Read every value below as a machine-learned estimate of what the stated method would give, not as a calculation or measurement. Some random noise has been added.

At the ML-estimated HSE06 level, the neutral binding energy (referenced to the two isolated neutral defects, positive if pairing is favoured) for a pair of adjacent defects in Si comprising a single Hf interstitial and the Mo_Si substitutional defect is 2.43 eV.
This section concerns the In3GaV cluster in germanium, whose total binding energy (fully separated minus clustered, neutral charge states throughout) in ML-estimated HSE06 is about 3.72 eV.
We report the ML-estimated HSE06 pair stabilization energy (energy saved by combining two neutral defects into a neutral complex) for substitutional P on the Ge site directly beside the Cu interstitial in Ge as 0.2 eV.
The ML-estimated HSE06 data give the neutral-pair binding energy for one Sc atom in place of a host Ge atom in the first coordination shell of Co at a site normally held by Ge in SiGe, ordered as zinc blende (the real alloy is random) as 0.9 eV.
With ML-estimated HSE06, the incremental binding energy (separate cluster and interstitial minus the combined complex, all neutral) for Ni at an interstitial site held at the dopant-decorated vacancy P3V in Ge (Fd-3m) is 3.3 eV.
Within the ML-estimated HSE06 approximation, the defect-pair binding energy (all species neutral, positive for attraction) for SiGe, ordered as zinc blende (the real alloy is random) with Mn occupying one Si site sitting right next to one Nb atom in place of a host Ge atom takes the value 2.6 eV.
For silicon with F at an interstitial site sitting right next to a single Cr interstitial (remark: all defects neutral), the binding energy expected from ML-estimated HSE06 is about 0.72 eV.
For the interstitial trapping energy for a monovacancy with four Ga substituted in its first shell in germanium with one Al atom in an interstitial position attached (remark: all defects neutral), the ML-estimated HSE06 value is 3.48 eV.
